Approximate values: calculated results with some random noise added.

System: Hf-vacancy-assisted migration of Hf-site Zr in polar orthorhombic HfO<sub>2</sub> (q=-4) (remark: The r2SCAN search in 96 sites also met a path whose top is at only about 2.3 eV); functional: approximate DFT (r2SCAN); maximum E<sub>saddle</sub> among steps that move the dopant: 2.9 eV.
According to approximate hybrid DFT (HSE06), the maximum E<sub>saddle</sub> among steps that move the dopant for As-vacancy-assisted migration of As-site S in zinc-blende AlAs (q=-2) equals 1.9 eV.
With the approximate hybrid DFT (HSE06) functional, the maximum E<sub>saddle</sub> among steps that move the dopant for B-vacancy-assisted migration of B-site Si in zinc-blende BN (q=-2) works out to 1.38 eV.
The approximate DFT (r2SCAN) number for the maximum E<sub>saddle</sub> among steps that move the dopant of Hf-vacancy-assisted migration of Hf-site Nb in monoclinic HfO<sub>2</sub> (q=-3) is about 3.61 eV.
Q: What is the approximate DFT (r2SCAN) maximum E<sub>saddle</sub> among steps that move the dopant for Si-vacancy-assisted migration of Si-site Bi in 3C-SiC (q=-1, unpaired electrons: 2) (remark: The final single points moved r2SCAN's barrier by +0.19 eV, so it depends on the k-points, or on which electronic state a run finds; At the lowest form or the saddle a carrier is only weakly bound, and spreads over much of the supercell; In HSE06 the form with 0 unpaired electrons is 0.09 eV lower, and its own barrier is 4.93 eV)? A: 3.04 eV.
With the approximate hybrid DFT (HSE06) functional, the maximum E<sub>saddle</sub> among steps that move the dopant for P-vacancy-assisted migration of P-site As in zinc-blende InP (q=-1) works out to 2.1 eV.
For O-vacancy-assisted migration of O-site S in rock-salt MgO (q=+2), the maximum E<sub>saddle</sub> among steps that move the dopant expected from approximate DFT (r2SCAN) is 1.85 eV.
Based on approximate DFT (r2SCAN), the maximum E<sub>saddle</sub> among steps that move the dopant for Al-vacancy-assisted migration of Al-site Si in θ-Al<sub>2</sub>O<sub>3</sub> (q=-2) is estimated at about 3.00 eV.
Evaluating the maximum E<sub>saddle</sub> among steps that move the dopant for P-vacancy-assisted migration of P-site N in zinc-blende InP (q=+1) with approximate DFT (r2SCAN) gives 2.43 eV.
Within approximate hybrid DFT (HSE06), the maximum E<sub>saddle</sub> among steps that move the dopant for O-vacancy-assisted migration of O-site C in anatase TiO<sub>2</sub> (q=0) comes to about 0.8 eV.
With the approximate DFT (r2SCAN) functional, the maximum E<sub>saddle</sub> among steps that move the dopant for As-vacancy-assisted migration of As-site N in zinc-blende GaAs (q=+1) works out to 2.8 eV.
With approximate DFT (r2SCAN), the maximum E<sub>saddle</sub> among steps that move the dopant for Hf-vacancy-assisted migration of Hf-site Nb in polar orthorhombic HfO<sub>2</sub> (q=-3) (remark: The r2SCAN search in the smaller supercell gave a path whose top lies 0.3 eV above this path's highest saddle in that same cell) is 2.4 eV.
In this work, the maximum E<sub>saddle</sub> among steps that move the dopant for O-vacancy-assisted migration of O-site S in hexagonal La<sub>2</sub>O<sub>3</sub> (q=0) (remark: At the highest saddle the closed shell isn't the lowest electronic state; In r2SCAN a state with 2 unpaired electrons is lower at the lowest form or the saddle, and no path was calculated in it) at the approximate hybrid DFT (HSE06) level is 3.2 eV.
Approximate hybrid DFT (HSE06) maximum E<sub>saddle</sub> among steps that move the dopant for Si-vacancy-assisted migration of Si-site Te in 4H-SiC (q=+1, unpaired electrons: 1): about 4.80 eV.
